Rough figures, taken from calculations and perturbed at random.

In this work, the impurity segregation energy (interface minus bulk In0.5Ga0.5As) for substitutional Se on the As site at the In0.5Al0.5As/In0.5Ga0.5As(001) interface (1.44×10¹⁴ atoms/cm²) at the approximate hybrid DFT (HSE06) level is 0.09 eV.
Entry for Be on Al's site next to Ca on Al's site in wurtzite AlN (P63mc) (remark: the host may rearrange around Be_Al–Ca_Al(+1)): approximate DFT (r2SCAN) (+/0) charge transition level above the VBM = about -0.26 eV.
As for a N–Mg defect pair (N_O–Mg_Hf) in ferroelectric orthorhombic HfO2 (remark: the host may rearrange around Mg_Hf–N_O(0); Mg_Hf–N_O(-1) has rearranged away from the named sites; the host may rearrange around Mg_Hf–N_O(-1)), the (0/−) charge transition level above the VBM with approximate DFT (r2SCAN) comes out at 1.52 eV.
For the energy difference ΔE (substitutional site in the 2nd Si atomic plane minus main interfacial site) for Pb substituting for Ge or Si at the Si/Si0.75Ge0.25(001) interface (1.66×10¹⁴ atoms/cm²) (remark: the alloy is an ordered stand-in), the approximate hybrid DFT (HSE06) value is -0.04 eV.
With exchange and correlation described by approximate hybrid DFT (HSE06), the pair binding energy (neutral pair from neutral constituents, energy released on pairing) for a vacancy–Al defect pair (v_O–Al_Sc) in C-type O3Sc2 is about 0.2 eV.
The predicted lowest energy found relative to the nearest-neighbour configuration for defects 4.37 Å apart in charge state +1 for an O–Ga defect pair (O_N–Ga_Al) in AlN, using approximate DFT (r2SCAN), is 0.0 eV.
Going by approximate r2SCAN with HSE06 band edges, the n-type barrier height for a ScSb contact to 4H-SiC(0001) (remark: this method failed its lab check) should be about 0.91 eV.
The approximate HSE06 + spin-orbit coupling valence band lineup (InP measured from In0.75Al0.25As0.5P0.5) for the InP–In0.75Al0.25As0.5P0.5 heterointerface on InP(001) is about -0.08 eV.
The predicted segregation energy from bulk Si for a substitutional Se impurity (Ge or Si site) at the Si0.5Ge0.5-on-Si(110) interface (1.19×10¹⁴ atoms/cm²) (remark: the alloy is an ordered stand-in), using approximate hybrid DFT (HSE06), is about -0.02 eV.
At the approximate hybrid DFT (HSE06) level, the pair binding energy (neutral pair from neutral constituents, energy released on pairing) for a Ti–Mg defect pair (Ti_Zr–Mg_Zr) in monoclinic O2Zr is about 0.60 eV.
